Th4PS8Br2(001) (P-1) by ML-r2SCAN+rVV10 -> surface energy per unit area 0.36 J/m²
phosphorus oxynitride (PON) (P2_1/c), (111) slab by ML-r2SCAN+rVV10 -> surface energy per unit area 1.09 J/m²
IrLaGe3(100) (I4mm) by ML-r2SCAN -> surface energy per unit area 1.08 J/m²
Pt3Sc2Ge3(001) (Amm2) by ML-r2SCAN -> surface energy per unit area 1.18 J/m²